Machine-learned estimates follow: all values approximate what the named method would give, and none is a calculation or measurement. Some random noise has been added.

The ML-predicted r2SCAN functional places the work of separation (relaxed separated slabs minus the joined interface, per unit area, with the impurity on its preferred side) for TiAl(101)/Hf-ended SrHfO3(010) (orthorhombic perovskite structure) with C at an areal density of 10.0 nm^-2 between film and substrate (remark: not checked against measurements) at 0.9 J/m2.
ML-predicted r2SCAN puts the best-site segregation energy for the Ga_Ge substitutional defect sitting between the ZrGe (FeB type) film and the Ge(111) surface (remark: an idealized interface) at -0.64 eV.
With the ML-predicted r2SCAN functional, the energy of segregation (dopant at the optimal interface site minus dopant in the semiconductor) for S on a host lattice site sitting between the Hf5Ge3 film and the Si(001) surface (remark: an idealized interface) works out to -3.4 eV.
The ML-predicted HSE06 number for the total association energy (energy released when the vacancy and all dopants come together, all species neutral) of the BiSn2V complex in silicon is 3.3 eV.
Applied to the Mn_i defect and interstitial Ru on neighbouring sites in rhombohedral LaAlO3, ML-predicted HSE06 gives the neutral-pair binding energy as 0.78 eV.
[ML-predicted r2SCAN] The work of adhesion (energy per area to part the interface into relaxed surfaces, leaving the impurity where the energy is lower) for a film of Cu(111) on rock salt-type TiN(110) with 3.2 atoms of N per square nanometre at the interface (remark: not checked against measurements) is 2.1 J/m².
Turning to the V_Si defect as a nearest neighbour of the Be-on-Ge substitution in SiGe (F-43m), the ML-predicted HSE06 pair dissociation energy (energy needed to split the neutral pair into isolated neutral defects) amounts to about 1.2 eV.
